Machine-learning estimates, not calculations

Pd13Te3(111)/LaZn5(0001); ML-estimated r²SCAN+rVV10; ideal work of separation (W_sep) 3.7 J/m^2
tungsten carbide (11-20)/bismuth telluride (0001); ML-estimated r²SCAN+rVV10 (remark: this method failed a lab check: work of separation); ideal work of separation (W_sep) 1.3 J/m^2
Mo2GaC(0001)/copper diselenide (101); ML-estimated r²SCAN+rVV10; ideal work of separation (W_sep) 3.7 J/m^2
lithium phosphide (0001)/KTbS2(0001); ML-estimated r²SCAN+rVV10; ideal work of separation (W_sep) 0.4 J/m^2